ML-r²SCAN gives a (111)-oriented monoclinic YHfF7 surface [P2_1/c] a VBM depth below vacuum of 9.48 eV.
ML-r²SCAN gives a (11-23)-oriented rhombohedral BaSrMgWO6 surface [R3m] a VBM depth below vacuum of 4.90 eV.
ML-r²SCAN predicts that a (001)-oriented tetragonal caesium nitrite surface [P4_2/ncm] has a VBM depth below vacuum of 4.36 eV.
ML-r²SCAN gives a (001)-oriented monoclinic ZnSc2GeO6 surface [C2/c] a VBM depth below vacuum of 6.83 eV.
ML-r²SCAN+rVV10 predicts that the (101) face of orthorhombic Zn2(BS3)(SH) [Pnma] has a VBM depth below vacuum of 6.07 eV.
ML-r²SCAN predicts that a (011)-oriented orthorhombic La3ScO7 surface [Cmcm] has a VBM depth below vacuum of 5.46 eV.
ML-r²SCAN gives the (001) surface of KGaBr4 [Pnma] a VBM depth below vacuum of 7.55 eV.
ML-r²SCAN+rVV10 gives the (0001) surface of TlYTe2 [R-3m] a VBM depth below vacuum of 3.82 eV.